A fitted model's guesses for possibly hypothetical materials.

ML-r²SCAN+rVV10 run on amorphous Ta48Si36La16 oxide (remark: a learned potential made the glass) finished: Young's modulus = 75 GPa
ML-DFT (r2SCAN) run on largely disordered Sc3Ir on amorphous HfO2 (remark: a learned potential made the glass; this method failed a lab check) finished: effective work function = 3.42 eV
ML-DFT (r2SCAN) run on Ag2Sn(SO4)2 [R-3m, no. 166] finished: energy of formation = -1.20 eV/atom
ML-r²SCAN+rVV10 run on Lu2TiTe4 [C2/m, no. 12] finished: plasma frequency = 0.68 eV
ML-r²SCAN with HSE06's shift run on non-crystalline SiTaGaOx (Si:Ta:Ga = 56:27:17) (remark: a learned potential made the glass; this method failed a lab check) finished: predicted Tauc gap = 5.21 eV
ML-DFT-PBEsol run on ZnSnN2 [I-42d, no. 122] finished: shear modulus = 64 GPa
ML-r²SCAN+rVV10 with HSE06 band edges run on HZO(001) (P-1) [baddeleyite (001)]/cadmium selenide (11-20) (P63mc) finished: valence offset (film less substrate) = -2.03 eV
an ML model of a dielectric-dependent hybrid with spin–orbit coupling run on BaHf0.25Sn0.75O3/LaScO3 on BaHf0.25Sn0.75O3(001) (remark: this method failed a lab check) finished: hole barrier from the first layer into the second = -0.52 eV